Properties predicted by machine learning for materials that may not exist (not first-principles results).

| Compound | Symmetry | Case | Theory | Remark | Result |
|---|---|---|---|---|---|
| Sr₁₀InGaPd₄ | Pm | - | ML-r2SCAN | - | B0 26.7 GPa |
| CoTi₂O₂(AsO₄)₂ | P2₁/c | Co–Ti exchange defect, charge: 0 | ML-r2SCAN+U | - | close anti-site pair energy 1.44 eV |
| RbPb₂AtO₆ | R3̄ | - | ML-r2SCAN | - | effective hole mass 3.5 m₀ |
| NaMnIrO₆ | C2 | - | ML-r2SCAN | - | effective hole mass 5.2 m₀ |
| Ca2ZnSbP | Cmc21 | - | ML-r2SCAN | without LO-TO splitting | maximum zone-center phonon frequency (no LO-TO splitting) 329 cm^-1 |
| La₃NiFeS₇ | R3̄m | - | ML-r2SCAN | - | high-frequency dielectric constant 9.1 |
| phosphorus in molybdenum at 700 K | - | - | ML-r2SCAN | - | ΔG_seg at grain boundaries -1.78 eV |
| Ba₂NiAs₂(130) surface | Cmcm | - | ML-RPBE | - | RPBE ΔE_ads(*N) 0.69 eV |